README: all listed values are machine-learned estimates of what the stated method would give and should not be cited as calculations or measurements. Some random noise has been added.

Estimated relaxed adhesion energy (work per area to split the interface, minimized over which surface keeps the impurity) for the Pt(111)/Ga-terminated 211 MAX-structured Ti2GaC(0001) boundary decorated with carbon at a coverage of 0.78 ML (remark: this method has passed no lab check, and failed one on pairs that react) (estimated r2SCAN+rVV10): 2.0 J/m2.
In this work, the work of separation for the Os(0001)/B-type pentoxide-structured Nb2O5(111) junction incorporating 7.9 boron atoms per square nanometre (remark: this method failed a lab check: a work of adhesion's change between two substrates) at the estimated r2SCAN+rVV10 level is 2.5 J/m2.
Within the estimated HSE06 approximation, the E_bind (> 0 is attractive) for neutral pair from neutral constituents for interstitial Ta next to interstitial vanadium in wurtzite ZnO (P63mc) takes the value 0.6 eV.
Estimated r2SCAN puts the energy of segregation (dopant at the optimal interface site minus dopant in the semiconductor) for an interface between Hf5Si3 and Ge(001) containing one sulfur atom in an interstitial position (remark: an idealized interface) at -2.8 eV.
For an adsorbed tantalum atom paired with a single lithium adatom at nearest-neighbour distance in 1L MoS2 (remark: all defects neutral), the estimated HSE06 pairwise binding energy is -0.35 eV.
For a system consisting of an oxygen vacancy complexed with a chromium dopant on a hafnium site (V(O)–Cr(Hf)) in hafnium oxide (Pca21, No. 29), the estimated HSE06 pairing energy (neutral defects, energy cost of separating the pair) is 3.4 eV.
We consider the $\mathrm{Br_{O}}$-$\mathrm{Fe_{i}}$ associate in zircon-type ZrSiO$_{4}$, for which the estimated HSE06 association energy (energy cost of separating the pair) for neutral pair from neutral constituents is -0.87 eV.
Next is Sn on Ge's site next to interstitial Ta in zinc-blende SiGe (F-43m, an ordered alloy), where estimated HSE06 puts the binding energy (positive = bound) for neutral defects at 0.4 eV.
